Surrogate-model predictions

crystal	theory	interface separation energy [J/m²]
Pr2O2S (01-11) (P-3m1) on a Sr2B2O5 (001) (P21/c) substrate	ML-estimated r2SCAN+rVV10	0.85
PtTe2 (0001) (P-3m1) on a BaNbO3 (110) (Pm-3m) substrate	ML-estimated r2SCAN+rVV10	0.61